Machine-learning estimates, not calculations

## hexagonal TaB2(10-12)/cubic NaCl(100) interface
surrogate r2SCAN+rVV10 results
remark: this method failed a lab check: work of separation
work of separation: 0.69 J m-2

## hexagonal YB2(10-11)/cubic CoSi2(110) interface
surrogate r2SCAN+rVV10 results
work of separation: 2.97 J m-2

## I4/mmm La2BiO2(101) on Fm-3m Pb(100)
surrogate r2SCAN+rVV10 results
work of separation: 0.85 J m-2

## antiperovskite Ti3InN(111)/fcc Th(111) interface
surrogate r2SCAN+rVV10 results
work of separation: 2.79 J m-2